Calculated results with some random noise added

[approximate HSE06] HfO2 (space group Pca21), C in place of one O atom next to F replacing an O atom: E(+4/+2) − E_VBM = 2.57 eV